| Formula | Theory | Remark | Result |
|---|---|---|---|
| interface of YLuO$_{3}$ with PbTiO$_{3}$ grown on YScO$_{3}$(001) | an ML model of a dielectric-dependent hybrid + spin-orbit coupling | this method failed a lab check | valence band step from PbTiO$_{3}$ to YLuO$_{3}$ -0.7 eV |
| interface of β-Al$_{1.25}$In$_{0.25}$Ga$_{0.5}$O$_{3}$ with β-Al$_{1.5}$In$_{0.25}$Ga$_{0.25}$O$_{3}$ grown on β-Al$_{0.75}$Ga$_{1.25}$O$_{3}$($\bar{2}$01) | an ML model of a dielectric-dependent hybrid + spin-orbit coupling | this method failed a lab check | valence band step from β-Al$_{1.5}$In$_{0.25}$Ga$_{0.25}$O$_{3}$ to β-Al$_{1.25}$In$_{0.25}$Ga$_{0.5}$O$_{3}$ 0.1 eV |
| interface of PbTi$_{0.25}$Ge$_{0.75}$O$_{3}$ with AgTaO$_{3}$ grown on NdGaO$_{3}$(001) | an ML model of a dielectric-dependent hybrid + spin-orbit coupling | this method failed a lab check | valence band step from AgTaO$_{3}$ to PbTi$_{0.25}$Ge$_{0.75}$O$_{3}$ 0.2 eV |
| β-Al0.75In0.5Ga0.75O3/β-Al1.5Ga0.5O3 on β-Al0.75Ga1.25O3(010) | an ML model of a dielectric-dependent hybrid + spin-orbit coupling | this method failed a lab check | valence band step from β-Al$_{1.5}$Ga$_{0.5}$O$_{3}$ to β-Al$_{0.75}$In$_{0.5}$Ga$_{0.75}$O$_{3}$ 0.3 eV |
| interface of NaSbO$_{3}$ with PbSn$_{0.25}$Ti$_{0.75}$O$_{3}$ grown on NdGaO$_{3}$(001) | an ML model of a dielectric-dependent hybrid + spin-orbit coupling | this method failed a lab check | valence band step from PbSn$_{0.25}$Ti$_{0.75}$O$_{3}$ to NaSbO$_{3}$ -2.0 eV |
| interface of β-AlIn$_{0.25}$Ga$_{0.75}$O$_{3}$ with β-(Al$_{0.75}$Ga$_{0.25}$)$_{2}$O$_{3}$ grown on β-Al$_{0.5}$In$_{0.5}$GaO$_{3}$(010) | an ML model of a dielectric-dependent hybrid + spin-orbit coupling | this method failed a lab check | valence band step from β-Al$_{1.5}$Ga$_{0.5}$O$_{3}$ to β-AlIn$_{0.25}$Ga$_{0.75}$O$_{3}$ 0.1 eV |
| interface of BaTiO$_{3}$ with PbTiO$_{3}$ grown on PbHfO$_{3}$(001) | an ML model of a dielectric-dependent hybrid + spin-orbit coupling | this method failed a lab check | valence band step from PbTiO$_{3}$ to BaTiO$_{3}$ -0.7 eV |
| interface of KTaO$_{3}$ with Ba$_{0.5}$Pb$_{0.5}$TiO$_{3}$ grown on SrSnO$_{3}$(001) | an ML model of a dielectric-dependent hybrid + spin-orbit coupling | this method failed a lab check | valence band step from Ba$_{0.5}$Pb$_{0.5}$TiO$_{3}$ to KTaO$_{3}$ -0.8 eV |
| interface of Sr$_{0.5}$Ca$_{0.5}$SnO$_{3}$ with NaSbO$_{3}$ grown on BaTiO$_{3}$(001) | an ML model of a dielectric-dependent hybrid + spin-orbit coupling | this method failed a lab check | valence band step from NaSbO$_{3}$ to Sr$_{0.5}$Ca$_{0.5}$SnO$_{3}$ -0.1 eV |
| interface of BaSn$_{0.25}$Ti$_{0.75}$O$_{3}$ with SrHf$_{0.25}$Ti$_{0.75}$O$_{3}$ grown on HgTiO$_{3}$(001) | an ML model of a dielectric-dependent hybrid + spin-orbit coupling | this method failed a lab check | valence band step from SrHf$_{0.25}$Ti$_{0.75}$O$_{3}$ to BaSn$_{0.25}$Ti$_{0.75}$O$_{3}$ 0.0 eV |
| interface of β-Al$_{0.25}$In$_{0.5}$Ga$_{1.25}$O$_{3}$ with β-(Al$_{0.75}$In$_{0.25}$)$_{2}$O$_{3}$ grown on β-Ga$_{2}$O$_{3}$(001) | an ML model of a dielectric-dependent hybrid + spin-orbit coupling | this method failed a lab check | valence band step from β-Al$_{1.5}$In$_{0.5}$O$_{3}$ to β-Al$_{0.25}$In$_{0.5}$Ga$_{1.25}$O$_{3}$ 0.5 eV |
| interface of SrSnO$_{3}$ with PbHfO$_{3}$ grown on GdScO$_{3}$(001) | an ML model of a dielectric-dependent hybrid + spin-orbit coupling | this method failed a lab check | valence band step from PbHfO$_{3}$ to SrSnO$_{3}$ -1.5 eV |